Properties predicted by machine learning for possibly hypothetical materials (not first-principles results):

ML-r2SCAN+rVV10 with HSE06 band edges run on rhombohedral MgBi4P4S in R3m, sulfur vacancy (VS), at the chemical potential limit most favorable to the defect (remark: further charges may be stable) finished: E_f(q = -1, EF = E_VBM) = 2.01 eV
ML-DFT-r2SCAN run on rhombohedral Ca2NiFe3 in R-3m finished: solar absorptance αs (opaque) = 38.4 %
ML-r2SCAN+rVV10 run on trigonal Ba2Ca8SnSe8S4 in P-3m1, at a temperature of 300 K finished: median velocity of the phonons responsible for heat conduction = 2.23 km s⁻¹
ML-r2SCAN with HSE06's shift run on a-Si–B–N–O (17 at.% Si, 41 at.% B, 36 at.% N and 6 at.% O, density 2.915 g/cm³) (remark: a learned potential made the glass; this method failed a lab check) finished: index of refraction (n) for 633 nm light = 2.66